Rough figures, taken from calculations and perturbed at random

When the Ca-on-Ga substitution paired with one Zn atom in place of a host Ga atom at nearest-neighbour distance in wurtzite GaN (P63mc) is calculated with approximate HSE06 (remark: the host may rearrange around Ca_Ga–Zn_Ga(+1)), the binding energy (positive if they attract) (Ca_Ga(+1) + Zn_Ga(0) → Ca_Ga–Zn_Ga(+1)) is 1.17 eV.
We ran approximate HSE06 on Ca on Ga's site next to Li on Ga's site in beta-Ga2O3 (C2/m) and found that its fixed-charge binding energy (q = -2) is 0.06 eV.
We ran approximate HSE06 on a vacancy of Si next to interstitial H in 3C-SiC (remark: v_Si–H_i(+1) can rearrange into a lower defect; v_Si–H_i can rearrange into a lower defect; v_Si can rearrange into a lower defect) and found that its reaction energy gain for v_Si(0) + H_i(+1) → v_Si–H_i(+1) is 2.61 eV.
When Cl migration by the vacancy mechanism in HfSiO4 (I41/amd) (zircon-type, on O's site, paired with a vacancy of O, charge +3) is calculated with approximate r2SCAN, the migration energy (in all three dimensions) is 2.7 eV.
When substitutional S on the O site in the first coordination shell of one Sc atom in place of a host Hf atom in monoclinic HfO2 is calculated with approximate HSE06 (remark: a level of S_O–Sc_Hf may be missing), the transition level below conduction band (+1/-1) is 2.85 eV.
We ran approximate r2SCAN on the -4 state of Mg on B moving with a neighbouring V_B in zinc-blende BAs (remark: The guest and the vacancy have formal charges of one sign, so they may repel, and be kept together only by the definition; The r2SCAN search in 216 sites also met a path whose top is at only about 3.3 eV; The program warned of excitonic_instability at the lowest form or on the highest hop, so an electronic state may not be the lowest; At the highest saddle the closed shell isn't the lowest electronic state; In r2SCAN a state with 2 unpaired electrons is lower at the lowest form or the saddle, and no path was calculated in it) and found that its migration barrier (in all three dimensions) is 3.75 eV.
We ran approximate HSE06 on Cu on Ga's site next to O on As's site in cubic GaAs and found that its binding energy for E_F pinned at mid-gap is 1.78 eV.